Approximate values from a learned model for materials that may not exist.

ML-r²SCAN+D3 run on non-crystalline Ge₂₇Si₁₇Te₁₀Se₄₆ (at.%) (remark: a learned potential made the glass) finished: estimated band gap (tail states excluded) = 1.61 eV
ML-DFT (r2SCAN) run on non-crystalline C₄₈H₂₄Si₂₈ (ρ = 2.383 g/cm³) (remark: a learned potential made the glass) finished: total dielectric constant (electronic + ionic) = 8.8
ML-DFT (r2SCAN) run on Ga₂Mg₂S₅ [P3̄m1, trigonal] finished: B0 = 34.9 GPa
ML-DFT (r2SCAN) run on calcium pyrovanadate [C2/c, monoclinic] finished: mean linear CTE at 300 K = 4.7 ppm/K